props['RbSrAs (P4/nmm)']['ML-estimated c-axis lattice constant'] = '7.6 Å'
props['EuAlMg (P$\bar{6}$2m)']['ML-estimated c-axis lattice constant'] = '5.5 Å'